These calculated values have been blurred a little, so none is exact

With approximate HSE06 hybrid DFT, we obtain for a pair made of Al-site Hf and O-site N (Hf_Al–N_O) in θ-aluminium oxide [C2/m] a binding energy of the complex (Hf_Al[+] + N_O[+] -> (Hf_Al-N_O)[2+], > 0 is attractive) of -0.16 eV. Calculations on Al on Si's site next to C on Si's site in 3C-SiC [F-43m] with approximate HSE06 hybrid DFT yield a binding energy of the complex (Al_Si[-] + C_Si[0] -> (Al_Si-C_Si)[-], > 0 is attractive) of 0.03 eV. Calculations on a pair made of an Al substitutional and an In substitutional (Al_Ge–In_Ge) in germanium with approximate HSE06 hybrid DFT yield a binding energy of the complex (Al_Ge[-] + In_Ge[-] + 2 h⁺ -> (Al_Ge-In_Ge)[0], > 0 is attractive) of -0.29 eV. With approximate HSE06 hybrid DFT, we obtain for Hf on Y's site next to interstitial H in cubic Y2O3 [Ia-3] a trap level E_t − E_v (-/0) of 5.22 eV. With approximate HSE06 hybrid DFT, we obtain for a pair made of Ga-site Cu and As-site N (Cu_Ga–N_As) in gallium(III) arsenide a binding energy of the complex (neutral pair from neutral constituents, > 0 is attractive) of -0.09 eV. Calculations on a C-vacancy complex (C_Si–V_Si) in elemental silicon with approximate HSE06 hybrid DFT yield a binding energy of the complex (neutral pair from neutral constituents, > 0 is attractive) of 0.47 eV. Calculations on Ca on Hf's site next to interstitial Cu in monoclinic HfO2 [P21/c] with approximate HSE06 hybrid DFT yield a binding energy of the complex (Ca_Hf[2-] + Cu_i[2+] -> (Ca_Hf-Cu_i)[0], > 0 is attractive) of 1.59 eV. Calculations on a Be-vacancy complex (Be_C–V_C) in cubic diamond (carbon) with approximate HSE06 hybrid DFT yield a trap level E_t − E_v (0/+) of -0.16 eV. Calculations on a gallium–nitrogen divacancy (V_Ga–V_N) in gallium(III) nitride with approximate HSE06 hybrid DFT yield a binding energy of the complex (V_Ga[-] + V_N[+] -> (V_Ga-V_N)[0], > 0 is attractive) of 2.21 eV. Calculations on a pair made of a Si vacancy and Li in an interstitial position (V_Si–Li_i) in alpha-quartz silicon dioxide [P3221] with approximate HSE06 hybrid DFT (remark: the host may rearrange around v_Si–Li_i(0)) yield a binding energy of the complex (neutral pair from neutral constituents, > 0 is attractive) of 5.92 eV. With approximate HSE06 hybrid DFT, we obtain for a pair made of Al-site Ga and Al-site Y (Ga_Al–Y_Al) in aluminium nitride a binding energy of the complex (Ga_Al[0] + Y_Al[0] -> (Ga_Al-Y_Al)[0], > 0 is attractive) of -0.24 eV. Calculations on O in an interstitial position (O_i) in β-trisilicon tetranitride with approximate HSE06 hybrid DFT yield a trap level E_t − E_v (0/+) of 0.23 eV. Calculations on H_i diffusion in β-gallia (q=+1) with approximate r2SCAN meta-GGA yield a migration barrier height along [0 1 0] of 0.11 eV. Calculations on a pair made of O-site F and O-site N (F_O–N_O) in m-zirconium oxide with approximate HSE06 hybrid DFT yield a binding energy of the complex (neutral pair from neutral constituents, > 0 is attractive) of 4.12 eV. With approximate HSE06 hybrid DFT, we obtain for Al on Zr's site next to Sc on Hf's site in HfZrO4 [Pc] (an ordered alloy) (remark: the host may rearrange around Al_Zr–Sc_Hf(0); Al_Zr–Sc_Hf can rearrange into a lower defect) a trap depth E_c − E_t (2-/0) of 4.62 eV. Calculations on Ru_i diffusion in anatase titania (q=+4, unpaired electrons: 2) with approximate r2SCAN meta-GGA yield an energy barrier for three-dimensional migration of 1 eV.